Machine-learning estimates, not calculations

crystal  symmetry  system  functional  remark  result
antiferrodistortive TiSrO3  -  V_O–Cr_i pair  ML-estimated hybrid DFT (HSE06)  shallow levels aren't counted  (6+/5+) charge transition level above the VBM 0.37 eV
hexagonal La2O3  P-3m1, No. 164  Mg_La–Ta_La pair  ML-estimated hybrid DFT (HSE06)  shallow levels aren't counted  (-/3-) charge transition level above the VBM 5.11 eV